formula	space group	method	me* [m₀]
orthorhombic KBa2Cl5	No. 71	ML-r²SCAN+rVV10	0.8